Machine-learning estimates for known or invented materials (not first-principles results)

* Hf2In2AsAuO10 (space group P212121): ML-r²SCAN E_form -2.20 eV/atom
* amorphous Th0.9Si0.1O2 on SiGe: ML-r2SCAN with hybrid band edges (remark: a learned potential made the glass; this method failed a lab check) CBO (Th0.9Si0.1O2 relative to SiGe) 2.33 eV
* crystalline W3Ir on amorphous ZrO2 with 7 O/nm² between them: ML-r²SCAN (remark: a learned potential made the glass) work of separation W_sep without relaxation 2.56 J/m²
* Cu3TaTe4 (space group Fmm2): ML-r²SCAN optical dielectric constant calculated with r2SCAN 9.4
* CdGa4Sb4Te (space group R3m), point defect Pd_i: an ML model of the study of a defect (r2SCAN, against HSE06's band edges) (remark: further charges may be stable) formation energy of the defect with the Fermi level at mid-gap, under growth conditions that favour it 1.46 eV
* single-layer SnO/Pd(111) interface: ML-r2SCAN+rVV10 with HSE06 band edges (remark: this method failed a lab check) n-SBH 1.89 eV
* Al2O3 covered by W3Ti, with 7 interfacial O atoms per nm²: ML-r²SCAN (remark: a learned potential made the glass) work of separation W_sep without relaxation 2.12 J/m²
* MoCu2O2 (space group C2/c), (24-1) surface: ML-r²SCAN surface energy 0.93 J/m²